Estimates, from a fitted model

compound | ML-estimated fundamental band gap [eV]
NiPb2O5 [C2/m]: 1.3
BeSnAs2: 1.2
Sr0.02Ba0.98La2MnS5: 2.0
CaB3AgS6: 2.8
CuInSe0.45S1.55: 1.4
In8S0.97Te14.03: 1.0
Ba2InSbO6: 3.1
KSF: 2.7
ZnSe0.25Te0.75: 2.2
Cd0.9Mg0.1Te: 1.7
Al0.16Ga0.84N: 3.7
Tl2Ag2SnS4: 1.9
RbAsSe6: 1.8
Mo0.2W0.8Se2: 1.6
RbDyZn0.7Cd0.3Te3: 1.7
Sr2InRhO6: 1.0